Surrogate-model predictions

ML-estimated HSE predicts that the lanthanum-tin pair (La_In–Sn_In) in bixbyite In2O3 in Ia-3 has a binding energy (positive if they attract) (La_In(0) + Sn_In(+1) → La_In–Sn_In(+1)) of 0.07 eV.

ML-estimated HSE gives the aluminum-silicon pair (Al_La–Si_O) in A-type La2O3 a binding energy (positive if they attract) (Al_La(0) + Si_O(+6) → Al_La–Si_O(+6)) of 1.89 eV.

ML-estimated r²SCAN predicts that migration of the bismuth interstitial in zinc oxide (ZnO) (q = +1) has a migration barrier of 0.89 eV.

ML-estimated HSE gives Cd on Sn's site next to Ti on Sn's site in rutile SnO2 in P42/mnm (remark: shallow levels aren't counted) a transition level above valence band (+2/+1) of 0.01 eV.

estimated r²SCAN gives migration of the iron interstitial in zinc selenide (ZnSe) (q = +1) a migration barrier of 0.37 eV.

ML-HSE predicts that the germanium-tin pair (Ge_Al–Sn_Al) in alpha-Al2O3 in R-3c (remark: shallow levels aren't counted) has a transition level below conduction band (0/-2) of 1.95 eV.

estimated HSE predicts that the antimony-selenium pair (Sb_Ge–Se_O) in tetragonal GeO2 has a binding energy (positive if they attract) (Sb_Ge(+1) + Se_O(+1) → Sb_Ge–Se_O(+2)) of -0.49 eV.

surrogate HSE gives the titanium-carbon pair (Ti_Sc–C_i) in bixbyite Sc2O3 (remark: shallow levels aren't counted) a transition level above valence band (-2/-3) of 5.6 eV.

ML-predicted r²SCAN gives I migration by the vacancy mechanism in CaF2 in Fm-3m (fluorite-type, on F's site, paired with a vacancy of F, charge +1) a migration barrier of 2.26 eV.

ML-estimated HSE predicts that P on In's site next to W on In's site in zinc-blende InP in F-43m has a binding energy (positive if they attract) (Fermi level at the conduction band's bottom) of 0.64 eV.

ML-predicted HSE gives the copper-fluorine pair (Cu_Si–F_O) in hafnon (HfSiO4) a binding energy (positive if they attract) (Cu_Si(-2) + F_O(+1) → Cu_Si–F_O(-1)) of 1.98 eV.

surrogate HSE gives Mo on Cd's site next to a vacancy of Te in zinc-blende CdTe in F-43m a binding energy (positive if they attract) (Mo_Cd(0) + v_Te(0) → Mo_Cd–v_Te(0)) of 0.47 eV.